RuTa3 (space group Pm-3n), (221) slab by ML-PBEsol → work function Φ 4.05 eV
amorphous Ti0.8Y0.2Se1.9 on 4H-SiC by ML-r2SCAN with hybrid band edges (remark: a learned potential made the glass; this method failed a lab check) → E_c(Ti0.8Y0.2Se1.9) - E_c(4H-SiC) 0.04 eV
Pnnm CrB4(101) on Cmcm KCuO2(010) by ML-r2SCAN+rVV10 with HSE06 band edges (remark: this method failed a lab check) → n-type SBH 1.61 eV
Zr(10-11) contact to K2Te(110) by ML-r2SCAN+rVV10 with HSE06 band edges (remark: this method failed a lab check) → n-type SBH 0.27 eV
glassy 83.7SiO2-9.3La2O3-7Ta2O5 (mol%) by an ML model of a learned potential → mass density ρ_m 3.46 g/cc
AgRu3 (space group P6_3/mmc), (20-21) slab by ML-r²SCAN → surface energy 2.04 J m-2
AgNaSe (space group P4/nmm) by ML-r²SCAN (remark: without LO-TO splitting) → top zone-centre optical mode 182 1/cm
NbLiO3 (space group Pna2_1) by ML-r²SCAN → ion-clamped dielectric constant (r²SCAN) 4.94
amorphous Y57Si43 oxide by ML-r²SCAN (remark: a learned potential made the glass) → form. energy -3.44 eV/atom
AuRhHf (space group I4mm) by ML-r²SCAN → estimated bandgap 0.00 eV
a-ZrO2/TaSi interface by ML-r²SCAN (remark: a learned potential made the glass; this method failed a lab check) → effective work function of the metal on the dielectric 4.05 eV
Zn17Pr2 (space group R-3m), (01-12) slab by ML-r²SCAN → surface energy 1.25 J m-2
amorphous Ca0.9Tb0.1O1.05 on GaAs by ML-r2SCAN with hybrid band edges (remark: a learned potential made the glass; this method failed a lab check; 4f levels left out) → E_c(Ca0.9Tb0.1O1.05) - E_c(GaAs) 1.39 eV
Zn3Be2C5O15 (space group P-1) by ML-r2SCANh → high-frequency dielectric constant ε_∞ 2.84
In0.25Al0.4375Ga0.3125N/InxAl1−xN (x = 0.3125) heterojunction on ZnO(0001) by ML-HSE06 with spin–orbit coupling (remark: this method failed a lab check) → E_c(In0.3125Al0.6875N) - E_c(In0.25Al0.4375Ga0.3125N) 0.04 eV
glassy Al0.86Mg0.14O0.572N0.572 by ML-r2SCAN+rVV10 (remark: a learned potential made the glass) → energy of formation from the elements -2.19 eV/atom
amorphous Nd0.5Zn0.5O1.71N0.19 on 4H-SiC by ML-r2SCAN with hybrid band edges (remark: a learned potential made the glass; this method failed a lab check; 4f levels left out) → E_c(Nd0.5Zn0.5O1.71N0.19) - E_c(4H-SiC) -0.39 eV
Sr3BiN(100)/SmSI(0001) junction by ML-r2SCAN+rVV10 with HSE06 band edges (remark: 4f levels left out) → E_v(Sr3BiN) - E_v(SmSI) 2.78 eV
Nb2SeS2 (space group P-1) by ML-HSE06 → estimated bandgap 0.00 eV
Ni4Ca2Ge3 (space group I4_1/amd) by ML-r²SCAN → formation enthalpy -0.50 eV/atom
ScHf2Rh (space group Immm) by ML-r²SCAN → modulus of rigidity (G) 61 GPa
AcKGe (space group Pnma), (100) slab, from the bulk band edges by ML-r²SCAN → ionization potential (IP) 1.91 eV
Mn3As4N4H10O2Hf8 (space group P-1), (001) slab, from the bulk band edges by ML-HSE06 → ionization potential (IP) 4.41 eV
AgGa5P (space group P4/mmm), neutral phosphorus vacancy, μ_P at the P-rich limit by ML-r²SCAN → formation energy E_f 0.81 eV
Ga7BSe20 (space group Cm) by ML-r²SCAN → electron effective mass 0.63 m₀
LaMgRuWO6 (space group P-1) by ML-PBE0 (remark: without LO-TO splitting) → top zone-centre optical mode 766 1/cm
PtAl2 contact to Si(100) by ML-r2SCAN with HSE06 band edges (remark: this method failed a lab check) → n-type SBH 0.69 eV
amorphous Al51Si37La12 oxide by ML-r2SCAN+rVV10 (remark: a learned potential made the glass) → energy of formation from the elements -3.19 eV/atom
Zn3As2S2 (space group C222), (010) surface, from the bulk band edges by ML-HSE06 → ionization potential (IP) 5.44 eV
Rb4OIBr (space group Cmcm) by ML-r2SCAN+rVV10 → formation enthalpy -1.53 eV/atom
BiInO3 (space group Pna21) by ML-DD-r2SCANH with spin-orbit coupling → estimated bandgap 4.40 eV
Ni5Al2O8 (space group Immm), neutral Ni vacancy, Ni-rich by ML-r2SCAN+U → formation energy E_f 3.65 eV